crystal  method  remark  work of separation [J/m2]
I4/mmm Ca2ZnN2(001) on P4/nmm BiOI(001)  ML-r²SCAN+rVV10  this method failed a lab check  0.5
Im-3m Li(110) on R-3c IrF3(11-20)  ML-r²SCAN+rVV10  this method failed a lab check  4.3
Fm-3m Pt(100) on Pnma ScAlO3(001)  ML-r²SCAN+rVV10  this method failed a lab check  1.7
cubic CaO(100)/tetragonal Ga$_{2}$AsP(001) [zincblende (100)] junction  ML-r²SCAN+rVV10  this method failed a lab check  1.0
tetragonal AgYTe$_{2}$(001)/cubic AlAs(111)A junction  ML-r²SCAN+rVV10  this method failed a lab check  0.9
cubic NaF(100)/hexagonal LaCu$_{2}$(10-11) junction, fit 3  ML-r²SCAN+rVV10  this method failed a lab check  0.6
cubic LiBr(100)/tetragonal Y$_{2}$BiO$_{2}$(001) junction  ML-r²SCAN+rVV10  this method failed a lab check  0.8
cubic NaBr(100)/rosiaite-type PbSb$_{2}$O$_{6}$(11-20) junction  ML-r²SCAN+rVV10  this method failed a lab check  0.6
orthorhombic ZrPtGe(001)/rhombohedral CuGaO$_{2}$(01-12) junction  ML-r²SCAN+rVV10  this method failed a lab check  1.7
Pbcn FeAl3Si2(001) on Fd-3m Si(100)  ML-r²SCAN+rVV10  this method failed a lab check  2.6
cubic VH$_{2}$(110)/cubic GaSb(110) junction  ML-r²SCAN+rVV10  this method failed a lab check  1.3
rhombohedral KYS$_{2}$(0001)/tetragonal InGaP$_{2}$(001) [zincblende (100)] junction  ML-r²SCAN+rVV10  this method failed a lab check  0.6
P42/mnm MnO2(100) on I-42m Ag2BaGeS4(100)  ML-r²SCAN+rVV10  this method failed a lab check  1.0
CrB-type NiB(010)/A15 Cr$_{3}$Si(111) junction  ML-r²SCAN+rVV10  this method failed a lab check  4.1
trigonal La$_{2}$O$_{2}$Se(01-11)/monoclinic Zn$_{2}$V$_{2}$O$_{7}$(110) junction  ML-r²SCAN+rVV10  this method failed a lab check  0.9
TiAl3-type NbGa$_{3}$(001)/cubic Si(100) junction  ML-r²SCAN+rVV10  this method failed a lab check  2.4
rhombohedral Fe$_{2}$O$_{3}$(01-12)/CsCl-type ErMg(100) junction  ML-r²SCAN+rVV10  this method failed a lab check  4.1
P63/mmc Ti3Al(0001) on R-3c AlF3(0001)  ML-r²SCAN+rVV10  this method failed a lab check  1.8
Pnma Sb2Se3(100) on Fm-3m Au(100)  ML-r²SCAN+rVV10  this method failed a lab check  0.9
tetragonal ZnGeP$_{2}$(100)/tetragonal MgF$_{2}$(100) junction  ML-r²SCAN+rVV10  this method failed a lab check  0.3
P6/mmm BaAg5(0001) on Fm-3m PrH2(111)  ML-r²SCAN+rVV10  this method failed a lab check  1.4
cubic SrCl$_{2}$(111)/monoclinic HfSe$_{3}$(001) junction  ML-r²SCAN+rVV10  this method failed a lab check  0.2
cubic Xe(110)/rhombohedral KDyS$_{2}$(10-14) junction  ML-r²SCAN+rVV10  this method failed a lab check  0.1
orthorhombic Zn$_{2}$SnO$_{4}$(001) [spinel (100)]/cubic ErNiSb(110) junction  ML-r²SCAN+rVV10  this method failed a lab check  2.1